According to ML-r2SCAN+rVV10, ZrHTeBr (No. 160) has a m_h* (DOS) of 2.7 m0.

According to ML-r2SCAN+U, MoZnPb2O6 (No. 8) has a m_h* (DOS) of 2.6 m0.

According to ML-r2SCAN, AgTbCaSe2S (No. 63) has a m_h* (DOS) of 1.0 m0.

At the ML-r2SCAN+rVV10 level, C6H6FeN3O2S (No. 2) shows a m_h* (DOS) of 9 m0.